Estimates, from a fitted model

For each compound: ML-estimated Debye characteristic temperature [kelvin]; ML-estimated modulus of compression [GPa]
KSrF₃ is 336 43.7
Rh₁₅Ir₂Se₁₅ is 270 139
monoclinic Cu(BF₄)F (C2/c, No. 15) is 308 22.1
SeNb₂O₇ is 370 63
Cr₅Ni₃ is 470 180
BaSb₃Pt is 216 72
DySmP is 269 72
C₁₁O₁₁S₂Sc₄ is 346 47.0
Al₇SmO₁₂ is 786 210
Ag2CdCl4 is 143 32.1
ErSbAu is 218 85
PrRu₄Al₈ is 422 144
SmMnS₂ClO₆ is 321 52
DyGe₂Al is 291 82
Co5B2 is 515 245
Cs₃BaFe₂SbP₂ is 160 22.7
LaPdSn is 239 84
Ir₃Re₂Si₃ is 316 271
Fe₆.₄₄Co₀.₅₆Ir is 381 166
Sm₂Hf₂S₇ is 287 86
YN6 is 367 50
YRh₂Ge is 329 154
hexagonal CeSiNa (P-62m, No. 189) is 269 41.9
Y(AgTe)3 is 166 44.5